compound & space group & method & density of states at the Fermi energy [per eV per atom] \\
\hline
HfNiSi$_2$W & C2/m & ML-r2SCAN & 0.32 \\
Ca$_6$Cu$_4$Mn$_6$Ni$_2$Pd & P4/nmm & ML-r2SCAN+rVV10 & 0.50 \\
MgNi2RhB & P4/mmm & ML-r2SCAN & 0.071 \\
La$_2$Ni$_2$SiSn & P4mm & ML-r2SCAN & 0.7 \\